# ML estimates for known or invented materials

- Be$_{6}$N$_{8}$SiSnTh (P1, No. 1): ML-DFT (r2SCAN) static ε$_{r}$ 16
- Al$_{8}$Ca$_{4}$O$_{24}$Pb$_{3}$Tl (Pmc2$_{1}$, No. 26): ML-r²SCANh static ε$_{r}$ 17
- GeHfSe$_{3}$ (Pnma, No. 62): ML-r²SCAN and r²SCAN+rVV10 static ε$_{r}$ 17
- BiInTeO6 (P-31c): ML-DFT (r2SCAN) static ε$_{r}$ 27
- DyNaO$_{2}$ (Pnma, No. 62): ML-r²SCAN0 static ε$_{r}$ 12
- yttrium arsenate (P2/c, No. 13): ML-DFT (r2SCAN) static ε$_{r}$ 13
- CeO$_{14}$Zr$_{6}$ (Pmm2, No. 25): ML-r²SCANh static ε$_{r}$ 46
- TlC3ON3 (C2/c): ML-r²SCAN and HSE06 static ε$_{r}$ 8